Surrogate-model predictions

surrogate r²SCAN+rVV10 gives VRh3 (110) on a Zr2Se (100) substrate an ideal work of separation (W_sep) of 3.09 J/m².